Output of a DFT surrogate for real and hypothetical materials (not calculations):

When Sr4Zn6FeCu3 in I-4m2, No. 119 is calculated with ML-r2SCAN, the density of states at the Fermi energy is 0.531 per eV per atom.

When Sr3TiGaO3 in Pmmn is calculated with ML-r2SCAN, the density of states at the Fermi energy is 0.120 per eV per atom.

When Pd4Ru7Cl in P-3m1, No. 164 is calculated with ML-r2SCAN, the density of states at the Fermi energy is 0.88 per eV per atom.

When Hf3Sc10Al2Ge4Ru20 in P4/mmm, No. 123 is calculated with ML-r2SCAN, the density of states at the Fermi energy is 0.604 per eV per atom.

When CrInGe2PdAu8 in P3m1, No. 156 is calculated with ML-r2SCAN, the density of states at the Fermi energy is 0.338 per eV per atom.

When Ag3Zn4F12 in F-43m, No. 216 is calculated with ML-r2SCAN, the density of states at the Fermi energy is 0.439 per eV per atom.

We ran ML-r2SCAN on Ti2MnCoPt2Ni2 in P-4m2, No. 115 and found that its density of states at the Fermi energy is 0.487 per eV per atom.

When Nb2Rh5Pd in Amm2, No. 38 is calculated with ML-r2SCAN, the density of states at the Fermi energy is 0.674 per eV per atom.